# Approximate values from a learned model for possibly hypothetical materials

compound	symmetry	theory	predicted band gap [eV]
SrRhCuTe2	I-4m2	ML-HSE06 hybrid DFT	0.00
La4GaSeSO5	Cm	ML-DD-r²SCANH with spin-orbit coupling	2.76
C8H8O14P2Sn4	P2_1/c	ML-HSE06 hybrid DFT	3.69
C6H8N4S	P2_1/c	ML-DD-RSH-CAM with spin-orbit coupling	5.57
Ba2AlPaO6	Fm-3m	ML-HSE06 hybrid DFT	5.12
Fe4Co2O5F7	Fdd2	ML-HSE06 hybrid DFT	2.55
K2YNpO6	Fm-3m	ML-HSE06 hybrid DFT	3.01
K2CaThS4	P2/m	ML-HSE06 hybrid DFT	3.36
Ti4V3N8	R-3m	ML-HSE06 hybrid DFT	0.00
Na8Si25P14O26	P1	ML-HSE06 hybrid DFT	1.98
AgCd2AlSe4	Cm	ML-HSE06 hybrid DFT	1.21
YNaO	P4/nmm	ML-HSE06 hybrid DFT	0.00
CaP2O6 (calcium metaphosphate)	C2/c	ML-HSE06 hybrid DFT	7.69
Rb3Co2F7	I4/mmm	ML-HSE06 hybrid DFT	5.11
Al32BiAs31	P-43m	ML-HSE06 hybrid DFT	1.78
Y2Ir5Ge4	Fmmm	ML-HSE06 hybrid DFT	0.00